These calculated values have been blurred a little, so none is exact

Q: What does approximate HSE06 give for Sn on Hf's site in monoclinic HfO2 [P21/c]?
A: The (+/0) charge transition level above the VBM is -0.07 eV.